Within ML-r2SCAN+rVV10, BaGeAs2 (I-42d) is found to have a me* of 0.39 m_0. Within ML-r2SCAN+rVV10 on a learned potential's paths, Pr hopping between interstitial positions in PrCd3P3 (P63/mmc) (ion charge: 2, path: the easiest) is found to have a migration energy barrier of 1.43 eV. Within ML-r2SCAN+rVV10 with HSE06 band edges, a CuPd(110) coating on ZrO2-terminated BaZrO3(001) (cubic perovskite type) is found to have a Schottky barrier Φn of 2.08 eV. A neutral C vacancy in C6H16N2O6 (P21) (C-rich) was studied in ML-r²SCAN, where its ΔEf equals 0.80 eV.